Crystal; Space group; Case; Functional; Total energy change on exchanging the positions of two nearby atoms [eV]
rubidium pentafluoroaluminate (Rb₂AlF₅); C2/c; paired Al-on-Rb and Rb-on-Al antisites, charge: 0; ML-r2SCAN+U; 4.17